Machine-learning estimates, not calculations

film of monoclinic titanium monoxide (001) on cubic LuMg(100) by surrogate r²SCAN+rVV10 → work of separation 2.9 J/m²
film of trigonal AgScSe2(10-10) on hexagonal InGaO3(0001) by surrogate r²SCAN+rVV10 → work of separation 1 J/m²
film of orthorhombic K2PtS2(011) on cubic lithium selenide (110) by surrogate r²SCAN+rVV10 → work of separation 0.3 J/m²
film of tetragonal cobalt distannide (101) on rhombohedral lithium tantalate (11-20) by surrogate r²SCAN+rVV10 (remark: this method failed a lab check: work of separation) → work of separation 0.6 J/m²
Cmcm CrB(010) on Cmc21 BaZnF4(110) by surrogate r²SCAN+rVV10 (remark: this method failed a lab check: work of separation) → work of separation 1.3 J/m²
film of cubic Pd13Te3(100) on NaCl-type holmium monosulfide (100) by surrogate r²SCAN+rVV10 → work of separation 2.2 J/m²
film of cubic ScPd3(110) on fcc lead(100) by surrogate r²SCAN+rVV10 → work of separation 2.5 J/m²
film of tetragonal indium bismuthide (001) on fcc lead(110) by surrogate r²SCAN+rVV10 → work of separation 0.6 J/m²
film of orthorhombic V6Si5(110) on cubic Laves phase ScNi2(111) by surrogate r²SCAN+rVV10 → work of separation 4.2 J/m²
film of tetragonal niobium arsenide (001) on orthorhombic Cd2GeAs4(001) by surrogate r²SCAN+rVV10 (remark: this method failed a lab check: work of separation) → work of separation 2.5 J/m²
film of cubic SrTl(110) on cubic scandium trialuminide (111) by surrogate r²SCAN+rVV10 → work of separation 1.5 J/m²
I4/m Hf5Te4(110) on Immm RbO(011) by surrogate r²SCAN+rVV10 (remark: this method failed a lab check: work of separation) → work of separation 0.2 J/m²